Machine-learning estimates (not simulated directly).

According to ML-r²SCAN+rVV10, Ca3Ga2As4 (Pnnm, no. 58) has a zone-center wavenumber ν_LO of the highest longitudinal mode of 284 1/cm.

According to ML-r2SCAN, ZnMg3O4 (Pmmm, no. 47) has a zone-center wavenumber ν_LO of the highest longitudinal mode of 693 1/cm.

At the ML-r2SCAN level, KLi2BO3 (Pnma, no. 62) shows a zone-center wavenumber ν_LO of the highest longitudinal mode of 1387 1/cm.

According to ML-r2SCAN, CaBe3O4 (Cmmm) has a zone-center wavenumber ν_LO of the highest longitudinal mode of 1070 1/cm.

According to ML-r²SCAN+rVV10, BaSnS2 (P21/c, no. 14) has a zone-center wavenumber ν_LO of the highest longitudinal mode of 316 1/cm.

At the ML-r2SCAN level, CaBa2Ga2N4 (Cm, no. 8) shows a zone-center wavenumber ν_LO of the highest longitudinal mode of 662 1/cm.

At the ML-r2SCAN level, ZnAlCrS4 (Imma) shows a zone-center wavenumber ν_LO of the highest longitudinal mode of 434 1/cm.

According to ML-r²SCAN+U, NiCoInO4 (Imma, no. 74) has a zone-center wavenumber ν_LO of the highest longitudinal mode of 663 1/cm.

According to ML-r2SCAN, NiAuF5 (P-1) has a zone-center wavenumber ν_LO of the highest longitudinal mode of 667 1/cm.

According to ML-r2SCAN, RbPtS4 (Pnma) has a zone-center wavenumber ν_LO of the highest longitudinal mode of 474 1/cm.

According to ML-r2SCAN, La3ZnGaS7 (P63, no. 173) has a zone-center wavenumber ν_LO of the highest longitudinal mode of 397 1/cm.

At the ML-r²SCAN+rVV10 level, K3In2Cl9 (R32, no. 155) shows a zone-center wavenumber ν_LO of the highest longitudinal mode of 318 1/cm.

According to ML-r²SCAN+rVV10, SrBrCl (F-43m, no. 216) has a zone-center wavenumber ν_LO of the highest longitudinal mode of 213 1/cm.

At the ML-r²SCAN+U level, Lu2CoScO6 (P1) shows a zone-center wavenumber ν_LO of the highest longitudinal mode of 688 1/cm.

According to ML-r2SCAN, BaZr4(PO4)6 (R-3, no. 148) has a zone-center wavenumber ν_LO of the highest longitudinal mode of 1236 1/cm.

At the ML-r²SCAN+rVV10 level, KCaCl3 (Pnma, no. 62) shows a zone-center wavenumber ν_LO of the highest longitudinal mode of 310 1/cm.